Surrogate-model predictions

Calculations on the +1 state of interstitial Al atoms in Ga2O3 (C2/m) (β-phase) with ML-estimated r2SCAN yield an energy barrier for diffusion (excluding formation) of 1.16 eV.

With estimated r2SCAN, we obtain for Pt_i with charge +1 in ZrO2 (P21/c) (monoclinic) a migration barrier of 2.89 eV.

Calculations on Nb(In) diffusing via V(In) in charge state -2 in InP (zinc-blende) with ML-r2SCAN yield an activation energy for migration of 1.73 eV.

Calculations on Cl(i)(+3) in LaAlO3 (R-3c) (rhombohedral) with surrogate r2SCAN yield a hopping barrier for long-range diffusion of 2.04 eV.

With ML-estimated r2SCAN, we obtain for I on O moving with a neighbouring V_O in charge state +3 in GeO2 (rutile) a rate-limiting migration barrier of 2.76 eV.

With ML-predicted r2SCAN, we obtain for Be_int [+2] in zinc-blende ZnSe a migration enthalpy of 0.65 eV.

Calculations on Lu_i, q = +3 in BAs (zinc-blende) with surrogate r2SCAN yield a rate-limiting migration barrier of 2.27 eV.

With ML-predicted r2SCAN, we obtain for interstitial Si atoms, q = 0 in Ge (Fd-3m) (diamond-cubic) a migration energy of 0.64 eV.

With estimated HSE06, we obtain for the interstitial Cu atom in the +2 charge state in HfZrO4 (ordered ferroelectric) a long-range migration barrier of 1.75 eV.

With estimated r²SCAN, we obtain for vanadium hopping between interstitial positions in rutile tin dioxide (5+ charge state) a migration barrier of 0.64 eV.

Calculations on Fe atom at an interstitial site in the +2 charge state in cuprite Cu2O with ML-estimated r2SCAN yield an energy barrier for diffusion (excluding formation) of 0.54 eV.

Calculations on mobile interstitial La in the +3 charge state in cubic BN with ML-r2SCAN yield a hopping barrier for long-range diffusion of 3.05 eV.